melt-quenched amorphous Hf-La-O (cation ratio Hf:La = 89:11) by ML-r2SCAN+rVV10 (remark: a learned potential made the glass) -> Young's modulus 139 GPa
Li2La7Y7Al4 in Ama2, (100) surface by ML-r2SCAN -> surface energy 0.9 J/m²
SnGeS3 in #11 by ML-r2SCAN, quasi-harmonic to first order -> mean linear thermal expansion at 300 K by r2SCAN 16 10⁻⁶/K
V2MoTc2 intermetallic in #99 by ML-r2SCAN -> resistivity at 300 K 7 μΩ cm